{"compound": "ScCu₄Zn₈", "space_group": "I4/mmm", "method": "ML-r²SCAN", "ω_p [eV]": 5.16}
{"compound": "SrIrSiN", "space_group": "P4/nmm", "system": "neutral nitrogen-site vacancy (VN), N-rich", "method": "ML-r²SCAN", "defect formation enthalpy ΔH_f [eV]": 2.64}
{"compound": "In₃Au₅", "space_group": "Cmmm", "system": "(201) facet", "method": "ML-RPBE", "hydrogen adsorption energy calculated with the RPBE functional [eV]": 0.36}
{"compound": "TaPb", "space_group": "Fm-3m", "system": "(311) facet", "method": "an ML model of the study of adsorption in HSE06+D4 (starting from r2SCAN's structures)", "HSE06-D4 E_ad of N [eV]": -1.83}
{"compound": "Zn₄InScO₇", "space_group": "P6₃/mmc", "system": "migration of the zinc interstitial, ion charge: 2, path: the easiest", "method": "ML-HSE06 on a learned potential's paths", "migration energy ΔE_m [eV]": 0.83}
{"compound": "Cmcm LaRh(010) on Pmc21 AlInN2(010) [wurtzite (10-10)], fit 3", "method": "ML-r2SCAN+rVV10 with HSE06 band edges", "remark": "this method failed a lab check", "Schottky barrier to the conduction band [eV]": 0.72}
{"compound": "ordered In₀.₇₅Al₁.₂₅O₃", "space_group": "Ia-3d", "system": "hydrogen at an interstitial site (Hᵢ)", "method": "an ML model of the study of a defect (r2SCAN, against HSE06's band edges)", "remark": "further charges may be stable", "E_form (mid-gap Fermi level, growth conditions favoring the defect) [eV]": 0.16}
{"compound": "SnTeO", "space_group": "P3m1", "system": "tellurium-site vacancy (VTe)", "method": "ML-DD-RSH-CAM", "remark": "further charges may be stable", "E(+/0) - E_VBM [eV]": 0.67}
{"compound": "a-B₁₄Co₇₄Sc₁₂", "method": "ML-r²SCAN", "remark": "a learned potential made the glass", "formation energy [eV per atom]": -0.04}
{"compound": "NpF₃", "space_group": "P6₃/mmc", "method": "ML-HSE", "electronic part of the relative permittivity (ε_el)": 2.87}
{"compound": "amorphous Si53Al34Zr13 oxynitride with 71% N", "method": "ML-r2SCAN+rVV10", "remark": "a learned potential made the glass", "density [g cm⁻³]": 3.42}
{"compound": "ML WSi₂N₄ contacted by Os(10-10)", "method": "ML-r2SCAN+rVV10", "unrelaxed W_sep [J/m²]": 0.55}
{"compound": "Ga₂AsSb–amorphous HfO₂ interface", "method": "ML-r2SCAN with hybrid band edges", "remark": "a learned potential made the glass; this method failed a lab check", "electron tunneling barrier [eV]": 2.53}
{"compound": "non-crystalline BaO-B₂O₃ (27.4 mol% B₂O₃, balance BaO)", "method": "ML-r2SCAN+rVV10", "remark": "a learned potential made the glass", "formation energy [eV per atom]": -2.98}
{"compound": "LuCo₃P₂", "space_group": "Pmmn", "method": "ML-r²SCAN", "E_f [eV per atom]": -0.88}
{"compound": "TaRhPd2", "space_group": "P4/mmm", "method": "ML-r²SCAN", "ω_p [eV]": 2.86}
{"compound": "ordered MgSe₀.₂S₀.₈", "space_group": "I-4m2", "system": "sulfur self-interstitial (Sᵢ)", "method": "ML-r2SCAN with HSE06 band edges", "remark": "further charges may be stable", "E(+/0) - E_VBM [eV]": 0.66}
{"compound": "Au2ZrTiO5", "space_group": "R-3m", "system": "neutral Ti vacancy, Ti-rich", "method": "ML-r2SCAN+U", "defect formation enthalpy ΔH_f [eV]": 11.43}
{"compound": "LaGa₃RhAu₄", "space_group": "Pm", "method": "ML-r²SCAN", "room-temperature resistivity [μΩ-cm]": 40.7}
{"compound": "CuSmSiS₄", "space_group": "P2₁", "system": "substitutional phosphorus on the sulfur site (PS)", "method": "ML-r2SCAN with HSE06 band edges", "remark": "further charges may be stable; 4f levels left out", "acceptor ionization energy (0/−) [eV]": 1.06}
{"compound": "SrNi/amorphous SiO₂", "method": "ML-r²SCAN", "remark": "a learned potential made the glass", "rigid work of separation [J/m²]": 2.11}
{"compound": "Y₅TaRu₆", "space_group": "Immm", "system": "(103) facet", "method": "an ML model of the study of adsorption in HSE06 (starting from r2SCAN's structures)", "CH₃ adsorption energy (HSE06) [eV]": -0.16}
{"compound": "Sr₂Ti₆O₁₃", "space_group": "C2/m", "system": "strontium vacancy migration, ion charge: 2, path: the easiest", "method": "ML-r2SCAN+U on a learned potential's paths", "migration energy ΔE_m [eV]": 2.60}
{"compound": "Mg₂HPO₄", "space_group": "P2₁/c", "method": "ML-r²SCAN", "static ε_r": 5.76}